Output of a DFT surrogate for possibly hypothetical materials (not calculations)

monolayer PbI2 on Rh(111) | ML-r²SCAN+rVV10 | Wad (unrelaxed): 0.70 J/m²
Pt₃Sn(111) contact to ML PtS₂ | ML-r²SCAN+rVV10 | Wad (unrelaxed): 1.21 J/m²
HfTe₂ contact to ML BiOBr | ML-r²SCAN+rVV10 | Wad (unrelaxed): 0.20 J/m²
Ti₂CCl₂ contact to ML Bi₂Se₃ | ML-r²SCAN+rVV10 | Wad (unrelaxed): 0.24 J/m²
Pt₃Sn(111) contact to ML GeSe | ML-r²SCAN+rVV10 | Wad (unrelaxed): 1.69 J/m²
monolayer Sb2Te3 on Ni(100) | ML-r²SCAN+rVV10 | Wad (unrelaxed): 2.68 J/m²
CoSi₂(111) contact to ML GaTe | ML-r²SCAN+rVV10 | Wad (unrelaxed): 0.33 J/m²
Au(111) contact to ML Bi₂Se₃ | ML-r²SCAN+rVV10 | Wad (unrelaxed): 0.64 J/m²
monolayer phosphorene on IrTe2 | ML-r²SCAN+rVV10 | Wad (unrelaxed): 0.33 J/m²
monolayer MoSi2N4 on Cu(111) | ML-r²SCAN+rVV10 | Wad (unrelaxed): 0.44 J/m²
monolayer HfS2 on Ni(111) | ML-r²SCAN+rVV10 | Wad (unrelaxed): 1.34 J/m²
IrO₂(110) contact to ML α-In₂Se₃ (tetrahedral In down) | ML-r²SCAN+rVV10 | Wad (unrelaxed): 1.08 J/m²
monolayer GeSe on Pt(111) | ML-r²SCAN+rVV10 | Wad (unrelaxed): 2.17 J/m²
Au(110) contact to ML BiOBr | ML-r²SCAN+rVV10 | Wad (unrelaxed): 0.45 J/m²
ZrSiTe contact to ML BiOI | ML-r²SCAN+rVV10 | Wad (unrelaxed): 0.22 J/m²
Pd(111) contact to ML phosphorene | ML-r²SCAN+rVV10 | Wad (unrelaxed): 2.81 J/m²